These calculated values have been blurred a little, so none is exact.

The approximate r²SCAN functional places the migration barrier (in all three dimensions) for diffusion of interstitial Zr in GaP (singly positive, unpaired electrons: 3) (remark: If the spin changes on the way, to 1 unpaired electrons, the barrier in r2SCAN could be as low as 1.49 eV; If the spin changes on the way, to 1 unpaired electrons, the barrier in HSE06 could be as low as 1.59 eV) at 2.46 eV.
With exchange and correlation described by approximate HSE06, the migration barrier (in all three dimensions) for diffusion of interstitial Cl in Si (singly positive) (remark: The program warned of excitonic_instability at the lowest form or on the highest hop, so an electronic state may not be the lowest; At the highest saddle the closed shell isn't the lowest electronic state) is 2.3 eV.
If you need the solute-vacancy binding energy (positive if they attract) for vacancy-assisted diffusion of substitutional Cr on Ti sites in hcp Ti, approximate r²SCAN gives 0.16 eV.
In the approximate r²SCAN with HSE06 band edges description of ScNiGa2 on AlGaN2(000-1) (remark: this method failed its lab check), the electron barrier is about 1.63 eV.
The value we adopt for the approximate r²SCAN+rVV10 with HSE06 band edges electron barrier from the lower sheet into the upper of PtTeSe on MoSSe is -0.93 eV.
In approximate HSE06, the binding energy (positive if they attract) (Fermi level at the conduction band's bottom) associated with the (Na_Ca + H_i) complex in fluorite CaF2 is about -0.2 eV.
In this work, the unrelaxed work of separation for a film of Nb3W on SiO2 (remark: a learned potential made the glass) at the approximate r²SCAN level is about 2.3 J/m².
Checked the approximate HSE06+SOC hole barrier from the first layer into the second for AlSb/In0.9375Ga0.0625As on InAs(001) and got 0.39 eV.
What does approximate r²SCAN+rVV10 with HSE06 band edges give for the electron barrier from the lower sheet into the upper of a MgI2/BN van der Waals heterostructure? about -1.66 eV.
For Ca migration by the interstitial mechanism in InP (F-43m, zinc-blende, charge +2), the migration barrier (in all three dimensions) expected from approximate HSE06 is 1.5 eV.
Modelling diffusion of interstitial C in CdTe (net charge 0, unpaired electrons: 2) (remark: If the spin changes on the way, to 0 unpaired electrons, the barrier in r2SCAN could be as low as 0.78 eV; If the spin changes on the way, to 0 unpaired electrons, the barrier in HSE06 could be as low as 0.80 eV) with approximate r²SCAN, one finds that the migration barrier (in all three dimensions) is about 1.3 eV.
When Cu Σ3(110) twist GB with C_Cu (loose site) and S_Cu (tight site) is treated with approximate r²SCAN (VASP, on a learned potential's structure, cutoff ev: 450, mesh ang: 32), the segregation energy per defect is -0.62 eV.
The hole barrier for Ag3Sb on 6H-SiC(000-1) (remark: this method failed its lab check), according to approximate r²SCAN with HSE06 band edges, is 0.28 eV.
Note that the approximate HSE06 migration barrier (in all three dimensions) for O migration by the vacancy mechanism in ZnS (F-43m, zinc-blende, on S's site, paired with a vacancy of S, charge 0) is about 3.3 eV.
If you need the lowest energy found relative to the nearest pair (charge +2, 4.34 Å apart) for the (N_O + W_In) complex in bixbyite In2O3, approximate r²SCAN gives about 0.9 eV.
